Wherever a method is named below, the value is a machine-learned estimate of what it would give, not a calculation or measurement. Some random noise has been added.

With the surrogate r2SCAN+rVV10 functional, the relaxed work of separation for a film of Nb(110) on B-type pentoxide-type Nb2O5(111) with 7.9 Cr atoms per square nanometre at the interface (remark: this method failed a lab check: a work of adhesion's change between two substrates) works out to 2.1 J/m².
Entry for an overlayer of Co(0001) on CrB-type VB(111) with N at a coverage of 0.71 ML at the buried interface (remark: not checked against measurements): surrogate DFT-r2SCAN relaxed interfacial work of separation = 2.7 J/m².
Going by surrogate DFT-HSE06, the pair binding energy (neutral pair from neutral constituents, positive = bound) for La on Ge's site next to interstitial Ta in diamond-cubic Ge (Fd-3m) should be 2.1 eV.
Applied to Mo(110) on berlinite-type AlPO4(10-12) with an amount of B equivalent to 0.94 ML trapped beneath the film (remark: this method failed a lab check: a work of adhesion's change between two substrates), surrogate r2SCAN+rVV10 gives the work of separation (relaxed separated slabs minus the joined interface, per unit area, with the impurity on its preferred side) as 0.98 J/m².
The surrogate DFT-HSE06 result for the E<sub>b</sub> for neutral defects (positive means attraction) of the (Mo<sub>i</sub>–Cl<sub>Te</sub>) defect complex in zinc-blende cadmium telluride (F-43m, no. 216) is about 0.4 eV.
We consider the Au/Ge(110) interface with As at a site normally held by Ge (remark: an idealized interface), for which the surrogate DFT-r2SCAN bulk-to-interface segregation energy is about -0.9 eV.
Result for substitutional ruthenium complexed with substitutional yttrium in silicon-I, surrogate DFT-HSE06 level, binding energy (positive if they attract) (between neutral defects): 2.2 eV.
